At the ML-r2SCAN meta-GGA level, the Sc3AgAu2 (11-20) surface (No. 164) shows an E_surf of 1.23 J/m2. According to ML-r2SCAN meta-GGA, the Mg3Ga2Fe2Ni15 (100) surface (No. 128) has an E_surf of 2.09 J/m2. According to ML-r2SCAN meta-GGA, the Ga5Fe(BO3)6 (0001) surface (No. 147) has an E_surf of 1.13 J/m2. According to ML-r2SCAN meta-GGA, the Mg2RuSi2Se8 (001) surface (No. 19) has an E_surf of 0.30 J/m2. According to ML-r2SCAN+U, the NaAl3O8 (001) surface (No. 12) has an E_surf of 0.38 J/m2. According to ML-r2SCAN meta-GGA, the TlSi18As6 (11-22) surface (No. 162) has an E_surf of 0.76 J/m2. At the ML-r2SCAN meta-GGA level, the (001) surface of CaFeN4 (P-1) shows an E_surf of 0.63 J/m2. According to ML-r2SCAN meta-GGA, the Ag5BiS4 (001) surface (No. 14) has an E_surf of 0.32 J/m2.